Machine-learning estimates, not calculations

Task: estimate the ML-estimated r²SCAN+rVV10 result for a Pm3̄n V₃Ge(110)/P4mm BaTiO₃(110) junction (remark: this method failed a lab check: work of separation).
Answer: work of separation 2.57 J m⁻²